Task: estimate the ML-DFT-r2SCAN result for SnGe2O6 in Pnnm.
Answer: ε(0) 13.7

Task: estimate the ML-r2SCAN+U and HSE06 result for Ni2OsO4 in I41/amd.
Answer: ε(0) 11.3

Task: estimate the ML-r2SCAN+U and HSE06 result for BaNi3(CO3)4 in R32.
Answer: ε(0) 8.5

Task: estimate the ML-DFT-r2SCAN result for CuWO3F2 in P21/m.
Answer: ε(0) 13.3

Q: What does ML-r2SCAN and r2SCAN+rVV10 give for VSi7Te24Se8 in R-3?
A: The ε(0) is 18.5.

Q: What does ML-r2SCAN and r2SCAN+rVV10 give for RbZnAs in P-6m2?
A: The ε(0) is 11.3.

Q: What does ML-r2SCAN and r2SCAN+rVV10 give for Cu2ZnGeTeS3 in Cm?
A: The ε(0) is 12.0.

Q: What does ML-DFT-r2SCAN give for BBO in Pccn?
A: The ε(0) is 7.6.

Task: estimate the ML-r2SCAN0 result for Sr(BrO3)2·Na2O in P21/c.
Answer: ε(0) 6.21

Q: What does ML-r2SCANh give for Eu3ScTe2O12 in P321?
A: The ε(0) is 14.3.

Q: What does ML-DFT-r2SCAN give for LiSrBO3 in P21/c?
A: The ε(0) is 8.9.

Task: estimate the ML-PBEsol+U result for Na2Ni(CO3)2 in R-3.
Answer: ε(0) 7.0